{"compound": "melt-quenched amorphous silicon aluminum oxynitride (Si0.96Al0.04O1.807N0.115)", "method": "ML-r2SCAN", "remark": "a learned potential made the glass", "formation energy [eV/atom]": -2.77}
{"compound": "melt-quenched amorphous Te0.36S0.2Sb0.18Si0.15Ga0.11", "method": "ML-r2SCAN+D3", "remark": "a learned potential made the glass", "formation energy [eV/atom]": -0.24}
{"compound": "melt-quenched amorphous Ge0.53Ga0.47", "method": "ML-r2SCAN+D3", "remark": "a learned potential made the glass", "formation energy [eV/atom]": -0.32}
{"compound": "melt-quenched amorphous silicon yttrium scandium oxynitride (Si0.78Y0.13Sc0.09O1.15N0.493)", "method": "ML-r2SCAN", "remark": "a learned potential made the glass", "formation energy [eV/atom]": -2.45}
{"compound": "melt-quenched amorphous Si0.73Al0.24Ta0.03O1.9", "method": "ML-r2SCAN", "remark": "a learned potential made the glass", "formation energy [eV/atom]": -2.94}
{"compound": "melt-quenched amorphous Te0.46As0.24Se0.19Sb0.11", "method": "ML-r2SCAN+D3", "remark": "a learned potential made the glass", "formation energy [eV/atom]": 0.05}
{"compound": "melt-quenched amorphous silicon aluminum scandium oxynitride (Si0.69Al0.24Sc0.07O1.208N0.425)", "method": "ML-r2SCAN", "remark": "a learned potential made the glass", "formation energy [eV/atom]": -2.45}
{"compound": "melt-quenched amorphous As0.36Se0.28Te0.19Ge0.17", "method": "ML-r2SCAN+D3", "remark": "a learned potential made the glass", "formation energy [eV/atom]": 0.01}
{"compound": "melt-quenched amorphous S0.72Si0.12Te0.09Sb0.07", "method": "ML-r2SCAN+D3", "remark": "a learned potential made the glass", "formation energy [eV/atom]": -0.20}
{"compound": "melt-quenched amorphous silicon aluminum oxynitride (Si0.59Al0.41O1.305N0.326)", "method": "ML-r2SCAN", "remark": "a learned potential made the glass", "formation energy [eV/atom]": -2.55}
{"compound": "amorphous Sb35Te51Se14", "method": "ML-r2SCAN+D3", "remark": "a learned potential made the glass", "formation energy [eV/atom]": -0.04}
{"compound": "melt-quenched amorphous silicon aluminum oxynitride (Si0.61Al0.39O0.96N0.564)", "method": "ML-r2SCAN", "remark": "a learned potential made the glass", "formation energy [eV/atom]": -2.22}
{"compound": "amorphous Al51Si25Ta24 oxynitride with 7% N", "method": "ML-r2SCAN", "remark": "a learned potential made the glass", "formation energy [eV/atom]": -2.86}
{"compound": "melt-quenched amorphous silicon magnesium oxynitride (Si0.81Mg0.19O1.479N0.221)", "method": "ML-r2SCAN", "remark": "a learned potential made the glass", "formation energy [eV/atom]": -2.62}
{"compound": "melt-quenched amorphous silicon titanium oxynitride (Si0.92Ti0.08O1.405N0.396)", "method": "ML-r2SCAN", "remark": "a learned potential made the glass", "formation energy [eV/atom]": -2.43}
{"compound": "amorphous Si15Sb6Se68Te11", "method": "ML-r2SCAN+D3", "remark": "a learned potential made the glass", "formation energy [eV/atom]": -0.16}